Surrogate-model predictions

| compound | functional | ideal work of separation (W_sep) [J m⁻²] |
|---|---|---|
| tetragonal V8N (100)/trigonal Co2AlSi2 (11-20) interface | ML-estimated r²SCAN+rVV10 | 4.6 |
| tetragonal Nb5Te4 (110)/cubic PdCu3 (100) interface | ML-estimated r²SCAN+rVV10 | 1.8 |